# Values estimated by a neural network for known or invented materials

[ML-r2SCAN+rVV10 with HSE06 band edges] LaRh(010) (Cmcm)/GeTe(11-20) (R3m) interface (remark: this method failed a lab check): φBn = 0.55 eV
[ML-r2SCAN+rVV10 with HSE06 band edges] Zr5Al3C(10-10) (P63/mcm)/PbS(110) (Fm-3m) interface (remark: this method failed a lab check): φBn = -0.24 eV
[ML-r2SCAN+rVV10 with HSE06 band edges] PtSi(101) (Pnma)/CaSnO3(01-12) (R-3) interface, coincidence cell 2 (remark: this method failed a lab check): φBn = 1.44 eV
[ML-r2SCAN+rVV10 with HSE06 band edges] Nb(100) (Im-3m)/LaFeO3(110) (Pnma) interface (remark: this method failed a lab check): φBn = 1.14 eV
[ML-r2SCAN+rVV10 with HSE06 band edges] CuAu3(100) (Pm-3m)/CuBS2(110) (I-42d) interface (remark: this method failed a lab check): φBn = 1.43 eV
[ML-r2SCAN+rVV10 with HSE06 band edges] TiN(100) (Fm-3m)/MgS(100) (Fm-3m) interface (remark: this method failed a lab check): φBn = 0.90 eV
[ML-r2SCAN+rVV10 with HSE06 band edges] I4/mmm In(101) on Pnma LaYO3(100) (remark: this method failed a lab check): φBn = 2.70 eV
[ML-r2SCAN+rVV10 with HSE06 band edges] Al(100) (Fm-3m)/CaH2(011) (Pnma) interface, coincidence cell 3 (remark: this method failed a lab check): φBn = 1.28 eV
[ML-r2SCAN+rVV10 with HSE06 band edges] Sr2Nb5O9(001) (P4/mmm)/HfO2(10-1) (P21/c) interface (remark: this method failed a lab check): φBn = 1.59 eV
[ML-r2SCAN+rVV10 with HSE06 band edges] TiSi2(111) (Fddd)/VFeSb(110) (F-43m) interface (remark: this method failed a lab check): φBn = 0.56 eV
[ML-r2SCAN+rVV10 with HSE06 band edges] Fm-3m LaSb(100) on Fm-3m SrO(100) (remark: this method failed a lab check): φBn = 1.79 eV
[ML-r2SCAN+rVV10 with HSE06 band edges] NdSe(100) (Fm-3m)/Ca4P2O(001) (I4/mmm) interface, coincidence cell 2 (remark: this method failed a lab check; 4f levels left out): φBn = 0.16 eV
[ML-r2SCAN+rVV10 with HSE06 band edges] TiRu(100) (Pm-3m)/Sr4P2O(001) (I4/mmm) interface (remark: this method failed a lab check): φBn = 0.15 eV
[ML-r2SCAN+rVV10 with HSE06 band edges] Im-3m Mo(110) on R-3m RbSmS2(0001) (remark: this method failed a lab check; 4f levels left out): φBn = 2.82 eV
[ML-r2SCAN+rVV10 with HSE06 band edges] Im-3m Cr(110) on P-1 HfZrO4(110) [baddeleyite (110)] (remark: this method failed a lab check): φBn = 1.13 eV
[ML-r2SCAN+rVV10 with HSE06 band edges] P63/mmc Re(0001) on P-3m1 Sm2O2Se(01-11) (remark: this method failed a lab check; 4f levels left out): φBn = 1.08 eV